Calculated results with some random noise added

Within approximate HSE06, S on C's site next to S on C's site in C (space group Fd-3m) is found to have a binding energy Eb (S_C^+ + S_C^+ -> (S_C-S_C)^2+, energy released on pairing) of 0.32 eV.

Within approximate HSE06, the gallium–carbon complex (Ga_Si–C_Si) in α-quartz SiO2 is found to have a binding energy Eb (C_Si^0 + Ga_Si^0 -> (C_Si-Ga_Si)^0, energy released on pairing) of 0.83 eV.